Surrogate-model predictions

Task: estimate the ML-estimated HSE06 result for Ti migration by the vacancy mechanism in ZnS (F-43m) (zinc-blende, on Zn's site, paired with a vacancy of Zn, charge 0).
Answer: migration enthalpy 1.54 eV

Q: What does ML-estimated HSE06 give for the nearest-neighbour configuration of substitutional Na on the Ga site and Fe occupying one Ga site in zinc-blende GaAs?
A: The complex binding energy with E_F at mid-gap is -0.1 eV.

Q: What does ML-estimated HSE06 give for the nearest-neighbour pair of substitutional Ca on the Ga site and the Ta-on-Ga substitution in wurtzite GaN (P63mc)?
A: The binding energy (positive if they attract) (Ca_Ga(-1) + Ta_Ga(+1) → Ca_Ga–Ta_Ga(0)) is 0.71 eV.

Q: What does estimated HSE06 give for a Zn_Zr substitution paired with an extra, interstitial Ni atom in monoclinic ZrO2?
A: The binding energy (positive if they attract) (Zn_Zr(-2) + Ni_i(0) → Zn_Zr–Ni_i(-2)) is 0.9 eV.